# Values estimated by a neural network for known or invented materials

| Formula | Functional | Specific mass [g cm⁻³] |
|---|---|---|
| amorphous Ge₁₉Sb₂₂Se₂₁S₃₈ | an ML model of a learned potential | 3.99 |
| amorphous Ge₂₅As₁₅Te₆₀ | an ML model of a learned potential | 5.23 |
| amorphous Si49Al43Sr8 oxide | an ML model of a learned potential | 2.62 |
| amorphous As₃₄Te₅₁Se₁₅ | an ML model of a learned potential | 5.21 |